Surrogate-model predictions

At the estimated HSE06 level, Lu on Al's site next to Sc on Al's site in theta-Al2O3 (remark: shallow levels aren't counted) shows a ε(+1/0) referenced to the valence band edge of 0.31 eV. At the ML-predicted HSE06 level, a nearest-neighbor pair of interstitial F and Fe replacing a Si atom in 4H-SiC (remark: shallow levels aren't counted) shows a thermodynamic charge transition level (+1/0) from the valence band of 0.96 eV.